Neural-network predictions for possibly hypothetical materials (not calculations):

## orthorhombic Ir3NiPt in Pmmm, No. 47
ML-r2SCAN+rVV10 results
real permittivity ε′ at 633 nm: -27.2